V2Rh3 [Immm] by ML-DFT-r2SCAN => magnitude of the spin polarization at the Fermi level 1 %
Fr3CoBr5 [I4/mcm, tetragonal] by ML-r²SCAN+U+rVV10 and HSE06 => clamped-ion polarisability 32 Å³ per formula unit
Sr2Pd4AuSi3 [P-4m2, tetragonal] by ML-DFT-r2SCAN => electrical resistivity times electron MFP 13 ×10⁻¹⁶ Ω m²
Al-terminated V2AlC(0001)–Ce(001) interface by ML-r²SCAN+rVV10 => interfacial separation 2.6 Å
NbSCl3 [P2/c, monoclinic] by ML-r²SCAN+rVV10 and r²SCAN => hole polaron effective mass 4 m_e
Na2Cu2NpO4 [Cmcm, orthorhombic] by ML-r²SCAN+rVV10 => spin-orbit-corrected formation energy per atom -1.9 eV per atom
CdBeSi2Sb4 [R-3m] by ML-DFT-r2SCAN => F_vib(100 K) 30 meV/atom
In0.5625Al0.4375As/In0.5625Al0.4375P on In0.75Ga0.25As(110) by ML-HSE06 with spin–orbit coupling => predicted Eg(first layer) 1.1 eV
Mg16Mn5Ge8B16Ru35 [P-4m2, tetragonal] by ML-DFT-r2SCAN => L* (CIELAB colour) 76
Tb4YSe7 [R-3] by ML-DFT-r2SCAN => largest phonon frequency in the Brillouin zone 222 1/cm
TcAg2Zn [Fm-3m] by ML-DFT-r2SCAN => total density of states (TDOS) at EF 0.50 per eV per atom
BiNiO3 [Fd-3m] by ML-r²SCAN+U => magnitude of the spin polarization at the Fermi level 48 %